About these data: all values are estimated by a machine-learned model of the named method and are neither calculated nor measured. Some random noise has been added.

Result for the Bi3BV cluster in germanium, ML-estimated HSE06 level, total association energy (energy released when the vacancy and all dopants come together, all species neutral): 4.93 eV.
This section concerns one Al atom in an interstitial position added to a vacancy whose nearest neighbours include four C in germanium (remark: all defects neutral), whose stepwise interstitial binding energy in ML-estimated HSE06 is 5.49 eV.
Estimated relaxed separation energy per unit area for Ca(111) on rock salt-type TiN(110) with B at a dose of 1.1e15 cm^-2 trapped beneath the film (remark: this method has passed no lab check, and failed one on pairs that react) (ML-estimated r2SCAN+rVV10): 2.7 J/m².
The ML-estimated HSE06 functional places the binding energy (neutral pair relative to its separate neutral parts, positive if bound) for Sb on the Si sublattice with the Pd interstitial as its nearest neighbour in Si at 0.5 eV.
System: the Pt(111)/CaF2(111) (fluorite structure) interface after the addition of B at 5.6 atoms per nm² (remark: not checked against measurements); functional: ML-estimated r2SCAN; work of separation: 0.8 J/m².
Q: What is the ML-estimated HSE06 association energy (energy released on pairing, with all species neutral) for substitutional Cu on the Ge site and a single vanadium atom replacing Si in adjacent positions in the SiGe lattice? A: about 1.5 eV.
With the ML-estimated HSE06 functional, the pair dissociation energy (energy needed to split the neutral pair into isolated neutral defects) for the Cr_i defect directly beside one Au atom in an interstitial position in β-Ga2O3 works out to 0.85 eV.
Note on Br substituting for Si with Y substituting for Si as its nearest neighbour in SiGe, ordered as zinc blende (the real alloy is random): binding energy (neutral pair relative to its separate neutral parts, positive if bound) with ML-estimated HSE06 is 1.9 eV.
